Estimates, from a fitted model

Columns: ML-estimated volume per atom [Å³]; ML-estimated thermal expansion coefficient [×10⁻⁶ K⁻¹]
KP0.6As3.4ClO6, 17.5, 25.1
BaSe3Si, 29, 17.0
Cl9Er2Rb3, 31, 28.6
Ca3Be2Ge3H2O12, 11.1, 8.8
Zr0.97Y0.03, 24, 6.5
GaSeSi, 23, 8.6
ScSiPt, 16.3, 11.4
Tb4Ni4Sb, 20, 13.2
H18Nd4O16Sr, 9.5, 18.8
CuSeTeY, 25, 12.4
SnH7Cl2.95Br0.05O4 (P21/c), 13.3, 29.3
AsF3, 16.5, 36.2
BFH6Na6S2, 14.1, 32.7
Ag6Se5PCl, 23, 19.4
Mg0.94Sn0.06O, 9.7, 11.6
Rb0.94Cs0.06CaH3, 19.1, 21.6
AuH2C2INF3, 15.9, 29.4
Eu3Mn2Sm2Ta4, 25, 11.5
Sc2RhC4Br7O4, 26, 19.0
Ga2Nd4O9, 15.4, 8.1
NH9CoC5O2Se, 10.0, 25.4
Ba4Zn3H14, 14.5, 18.4
Cs2F7Fe2K, 17.1, 21.5
CeF4Rb, 17.1, 18.5